Machine-learning estimates, not calculations

the body-centered tetragonal indium(110)/cubic Co₂MnGa(110) interface was studied in ML-r²SCAN+rVV10, where its work of separation equals 2.23 J/m². the titanium disilicide (010) [Cmcm]/fcc cobalt(110) interface was studied in ML-r²SCAN+rVV10, where its work of separation equals 5.05 J/m². Within ML-r²SCAN+rVV10, Im-3m W(110) on Fm-3m TbAs(100) is found to have a work of separation of 2.48 J/m². Within ML-r²SCAN+rVV10, the orthorhombic diniobium carbide (100)/MAX-phase Ti₂AlN(0001) interface is found to have a work of separation of 3.64 J/m². P63/mmc TaS2(0001) on I-42d AgAlSe2(110) was studied in ML-r²SCAN+rVV10 (remark: this method failed a lab check: work of separation), where its work of separation equals 0.26 J/m². the hexagonal beryllium(0001)/hexagonal silicon nitride (0001) interface was studied in ML-r²SCAN+rVV10 (remark: this method failed a lab check: work of separation), where its work of separation equals 2.27 J/m². Within ML-r²SCAN+rVV10, the rhombohedral chromium triiodide (0001)/orthorhombic SrGa₂Te₄(110) interface is found to have a work of separation of 0.25 J/m². Within ML-r²SCAN+rVV10, P63/mmc Tm(0001) on P63/mmc GaS(0001) (remark: this method failed a lab check: work of separation) is found to have a work of separation of 1.8 J/m². the hexagonal cobalt(101̄1)/tetragonal FeNi(101) interface was studied in ML-r²SCAN+rVV10, where its work of separation equals 5.16 J/m². the hexagonal scandium diboride (112̄0)/Ruddlesden-Popper Ba₂ZrS₄(001) interface was studied in ML-r²SCAN+rVV10 (remark: this method failed a lab check: work of separation), where its work of separation equals 1.33 J/m². a film of cadmium(0001) on germanium dioxide (0001) (quartz structure) was studied in ML-r²SCAN+rVV10 (remark: this method failed a lab check: a work of adhesion's change between two substrates), where its work of separation equals 0.42 J/m². Within ML-r²SCAN+rVV10, the cubic V₃Sb(110)/monoclinic Nb₂Se₃(101̄) interface is found to have a work of separation of 2.96 J/m².